Estimates, from a fitted model

# ML-estimated heat of formation [eV/atom]; ML-estimated bulk modulus B [GPa]
Cu8Ag6Ge4Te15 = -0.14, 46
NaLiO (No. 64) = -1.7, 60
MnInN2 = -0.24, 150
CrFeO4 = -1.7, 70
Ba2Ga = -0.33, 18
K8Pb44 = -0.12, 28
Ag6As8S23 = -0.13, 20
DySbRh = -1.0, 110